Rough figures, taken from calculations and perturbed at random

- ferroelectric orthorhombic HfO2, Al_Hf-V_O associate: approximate HSE06 complex binding energy (positive means attraction) for Al_Hf^{0} + V_O^{+2} → (Al_Hf-V_O)^{+2} 1.2 eV
- diamond cubic Si, As_Si-C_Si associate: approximate HSE06 complex binding energy (positive means attraction) for As_Si^{+1} + C_Si^{0} + e⁻ → (As_Si-C_Si)^{0} -0.19 eV
- monoclinic ZrO2, Hf_Zr-N_O associate: approximate HSE06 complex binding energy (positive means attraction) for Fermi energy at mid-gap -0.1 eV
- monoclinic ordered Hf0.5Zr0.5O2 [#7], Ga_Hf-N_O associate, ordered mixed crystal: approximate HSE06 complex binding energy (positive means attraction) for Ga_Hf^{-1} + N_O^{-1} → (Ga_Hf-N_O)^{-2} 0.34 eV
- theta-Al2O3, Mg_Al-V_O associate: approximate HSE06 complex binding energy (positive means attraction) for Mg_Al^{-1} + V_O^{+2} → (Mg_Al-V_O)^{+1} 1.64 eV
- alpha-quartz SiO2, Al_Si-Ge_Si associate: approximate HSE06 complex binding energy (positive means attraction) for Al_Si^{-1} + Ge_Si^{0} → (Al_Si-Ge_Si)^{-1} -0.08 eV